Surrogate-model predictions

ML-predicted r2SCAN+rVV10 run on Nb4N5 (001) (I4/m)/Ag2SiS3 (001) (P21/c) (remark: this method failed a lab check: work of separation) finished: work of separation (WoS) = 0.91 J/m2
ML-predicted r2SCAN+rVV10 run on MgAl2Se4 (0001) (R-3m)/CaF2 (111) (Fm-3m) finished: work of separation (WoS) = 0.32 J/m2
ML-predicted r2SCAN+rVV10 run on Sc2Si2O7 (010) (C2/m)/ScPtSb (110) (F-43m) finished: work of separation (WoS) = 1.34 J/m2
ML-predicted r2SCAN+rVV10 run on Lu (0001) (P63/mmc)/NaBr (100) (Fm-3m) (remark: this method failed a lab check: work of separation) finished: work of separation (WoS) = 0.55 J/m2
ML-predicted r2SCAN+rVV10 run on TaSb2 (001) (C2/m)/SrSb2O6 (10-11) (P-31m) (remark: this method failed a lab check: work of separation) finished: work of separation (WoS) = 3.07 J/m2
ML-predicted r2SCAN+rVV10 run on Hf2S (0001) (P63/mmc)/Zr (10-11) (P63/mmc) finished: work of separation (WoS) = 4.15 J/m2
ML-predicted r2SCAN+rVV10 run on In (110) (I4/mmm)/ZrTe3 (001) (P21/m) finished: work of separation (WoS) = 0.57 J/m2
ML-predicted r2SCAN+rVV10 run on Mo3Si (100) (Pm-3n)/YZn (110) (Pm-3m) finished: work of separation (WoS) = 3.18 J/m2